Machine-learning estimates, not calculations

We ran ML-r2SCAN+rVV10 on C2/c Cu6Sn5(100) on Pnma SrV2O6(001) (remark: this method failed a lab check: work of separation) and found that its interfacial work of separation is 0.62 J/m2.
We ran ML-r2SCAN+rVV10 on a Nb3Sn (100)/Ni3Sn4 (100) junction and found that its interfacial work of separation is 3.58 J/m2.
When a CdGeAs2 (100)/SrTiO3 (100) junction is calculated with ML-r2SCAN+rVV10, the interfacial work of separation is 0.72 J/m2.
When an YGe (010)/NdZn (100) junction is calculated with ML-r2SCAN+rVV10, the interfacial work of separation is 2.34 J/m2.
When a PrPt2 (111)/BeO (0001)A junction is calculated with ML-r2SCAN+rVV10 (remark: this method failed a lab check: work of separation), the interfacial work of separation is 2.44 J/m2.
When a KMgF3 (100)/AgCl (100) junction is calculated with ML-r2SCAN+rVV10, the interfacial work of separation is 0.69 J/m2.
We ran ML-r2SCAN+rVV10 on a trigonal SiO2 (10-10)/SrMg2Bi2 (0001) junction and found that its interfacial work of separation is 2.1 J/m2.
When a TaC (100)/VH2 (110) junction is calculated with ML-r2SCAN+rVV10, the interfacial work of separation is 2.43 J/m2.